Rough figures, taken from calculations and perturbed at random

compound; space group; case; theory; remark; result
4H-SiC; P63mc; F_i interstitial beside Sc replacing a Si atom; approximate HSE06; -; binding energy in the neutral charge state 3.26 eV
monoclinic HfO2; -; complex of a Ba atom occupying a Hf site and a F_i interstitial; approximate HSE06; "Ba_Hf–F_i can rearrange into a lower defect; the host may rearrange around Ba_Hf(0); F_i can rearrange into a lower defect"; binding energy associated with Ba_Hf(0) + F_i(-1) → Ba_Hf–F_i(-1) 1.88 eV
monoclinic ZrO2; P21/c; Cl on O's site next to Nb on Zr's site; approximate HSE06; -; binding energy (positive if they attract) (Cl_O(+1) + Nb_Zr(0) → Cl_O–Nb_Zr(+1)) -0.02 eV
beta-Ga2O3; C2/m; Al on Ga's site next to a vacancy of Ga; approximate HSE06; "Al_Ga–v_Ga can rearrange into a lower defect; v_Ga can rearrange into a lower defect"; pair binding energy (Al_Ga(0) + v_Ga(-3) → Al_Ga–v_Ga(-3)) -0.02 eV
silicon; -; interstitial Cr atom paired with Ga on the Si sublattice at nearest-neighbour distance; approximate HSE06; -; complex binding energy with E_F at the valence band's top 0.84 eV
HfZrO4; Pc; C on O's site next to Sc on Hf's site, an ordered alloy; approximate HSE06; -; binding energy of the +2 complex 0.94 eV
α-Al2O3; -; complex of the O vacancy and a vacant O site; approximate HSE06; -; binding energy of the pair in charge state -2 1.5 eV